| crystal | symmetry | system | theory | remark | result |
|---|---|---|---|---|---|
| RhO2 deposited on 6H-SiC(000-1) | - | - | ML-r2SCAN with HSE06 band edges | this method failed a lab check | n-type Schottky barrier 1.98 eV |
| SrMgPF | P4/nmm, tetragonal | magnesium-on-strontium antisite defect (MgSr), in the growth that favours it most | ML-r2SCAN with HSE06 band edges | further charges may be stable | formation energy (E_F = E_g/2) 1.39 eV |
| ordered Rb0.5K0.5TlCl2 | P2/m, monoclinic | - | ML-r2SCAN+rVV10 | - | effective mass (holes) 1.95 mₑ |
| SrPdGa2 | Cmcm, orthorhombic | - | ML-r2SCAN | - | ΔE_f -0.66 eV atom⁻¹ |
| MoP4O12 | C2/c, monoclinic | phosphorus vacancy migration, ion charge: 2, path: the easiest | ML-HSE06 on a learned potential's paths | - | E_mig 1.82 eV |
| Ta4Zr5In(101) | P4/mmm, tetragonal | - | ML-r2SCAN | - | workfunction 3.69 eV |
| SrY2O4 | I-4, tetragonal | - | ML-r2SCAN | - | shear modulus μ 48.0 GPa |
| BAsO4(100) covered by TiW(110) [bcc (110)] | - | - | ML-r2SCAN+rVV10 with HSE06 band edges | this method failed a lab check | n-type Schottky barrier 1.79 eV |
| Fm-3m Li2Te(111) on I4/mmm Na2HgO2(001), fit 2 | - | - | ML-r2SCAN+rVV10 with HSE06 band edges | - | valence band offset ΔE_v (positive if lower in the substrate) 1.32 eV |
| Cu2GeO5 | P1, triclinic | - | ML-r2SCAN | - | ΔE_f -0.97 eV atom⁻¹ |
| BaGd2ZnO5 | Pnma, orthorhombic | - | ML-r2SCAN | - | mean κ_lat at 300 K with no phonon–isotope scattering (r2SCAN phonon BTE) 2.92 W/(m·K) |
| CdZn4Se5 | I-4m2 | - | ML-r2SCAN | - | clamped-ion permittivity ε_∞ computed with the r2SCAN functional 6.44 |